Machine-learned estimates follow: all values approximate what the named method would give, and none is a calculation or measurement. Some random noise has been added.

The ML-estimated DFT-HSE06 result for the pair binding energy (neutral defects, energy released on pairing) of the Li-B pair (Liᵢ–B_Ga) in zinc-blende GaAs (F-43m) is 0.4 eV.
Result for platinum replacing silicon neighboring tin replacing zirconium in zircon-type ZrSiO4, ML-estimated DFT-HSE06 level, complex binding energy (neutral defects, positive if bound): about 0.5 eV.
We report the ML-estimated DFT-HSE06 pair binding energy (energy released on pairing) for neutral defects for a pair made of a Nb interstitial and a Mn-on-Ga substitution in IGZO (P2/m, an ordered alloy) as 1.6 eV.
With ML-estimated DFT-HSE06, the pairing energy (neutral pair from neutral constituents, energy released on pairing) for the gallium–silver complex (Ga_Ge–Ag_Ge) in rutile GeO₂ (#136) is about 0.3 eV.
This section concerns Hf on Ga's site next to interstitial Cl in β-Ga2O3 (C2/m), whose binding energy of the complex (energy cost of separating the pair) for neutral pair from neutral constituents in ML-estimated DFT-HSE06 is about 3.5 eV.
Entry for the zinc-niobium pair (Zn_{i}–Nb_{i}) in zircon-type hafnium silicate: ML-estimated DFT-HSE06 association energy for neutral pair from neutral constituents (positive if bound) = about 0.32 eV.
When Sb on O's site next to Zn on Al's site in theta-Al2O3 (C2/m) is treated with ML-estimated DFT-HSE06, the E_bind (isolated defects minus complex) for neutral defects is about 2.3 eV.
[ML-estimated DFT-HSE06] The complex binding energy (isolated defects minus complex) for neutral pair from neutral constituents for Cl on O's site next to Ni on Sc's site in cubic Sc2O3 (Ia-3) is about 2.3 eV.
For a system consisting of a sulfur–copper defect pair ($\mathrm{S_{O}}$–$\mathrm{Cu_{i}}$) in rutile germania (P4$_{2}$/mnm), the ML-estimated DFT-HSE06 binding energy of the complex (neutral defects, positive = bound) is 0.31 eV.
As for a defect pair of P at the O position and Al in an interstitial position (P_O–Alᵢ) in beta-Ga₂O₃ (C2/m), the binding energy E_b for neutral defects (energy released on pairing) with ML-estimated DFT-HSE06 comes out at about 1.9 eV.
In the case of the As_{O}–Au_{i} complex in hexagonal lanthanum(III) oxide (P-3m1, no. 164), the binding energy for neutral defects (positive if bound) from ML-estimated DFT-HSE06 is 1.3 eV.
ML-estimated DFT-HSE06 | the Hf_{i}–Si_{In} complex in GaInO4Zn (P2/m, an ordered alloy) | pair binding energy for neutral defects (energy released on pairing) | -0.2 eV
In this work, the pairing energy for neutral defects (positive means attraction) for Na on Ga's site next to Pd on Ga's site in zinc-blende GaAs (F-43m) at the ML-estimated DFT-HSE06 level is about 0.2 eV.
Within ML-estimated DFT-HSE06, the binding energy (positive = bound) for neutral defects for Sn on Ti's site next to interstitial O in rutile TiO2 (P42/mnm) comes to about 0.0 eV.
The ML-estimated DFT-HSE06 number for the binding energy of the complex for neutral pair from neutral constituents (> 0 is attractive) of a defect pair of a substitutional bismuth impurity at the strontium site and a carbon interstitial defect in tetragonal SrTiO3 (I4/mcm, no. 140) is about 2.40 eV.
The predicted E_bind (positive if bound) for neutral pair from neutral constituents for the Te_O–W_Hf center in HfO2 (Pca2_1), using ML-estimated DFT-HSE06, is 1.1 eV.
ML-estimated DFT-HSE06 predicts the binding energy (neutral defects, positive = bound) for a complex of copper in an interstitial position and carbon in an interstitial position in θ-Al2O3 to be 3.0 eV.
When a Ta–H defect pair (Taᵢ–H_P) in zinc-blende gallium(III) phosphide (F-43m, No. 216) is treated with ML-estimated DFT-HSE06, the pair binding energy (energy cost of separating the pair) for neutral pair from neutral constituents is 2.9 eV.
